At the ML-r2SCAN meta-GGA level, the (101̄0) surface of trigonal FeZnSbO₆ (No. 163) (from the bulk band edges) shows an ionization energy of 7.4 eV.
According to ML-HSE06 hybrid DFT, the (112̄) surface of monoclinic Cd₂Zn₃Mg₆Ge₂AsP₉ (No. 15) (from the bulk band edges) has an ionization energy of 5.1 eV.
At the ML-HSE06 hybrid DFT level, the (101̄) surface of monoclinic VK₃F₆ (No. 14) (from the bulk band edges) shows an ionization energy of 5.6 eV.
According to ML-HSE06 hybrid DFT, the (101̄2) surface of hexagonal Al₇Y₂NaC₇ (No. 194) (from the bulk band edges) has an ionization energy of 4.1 eV.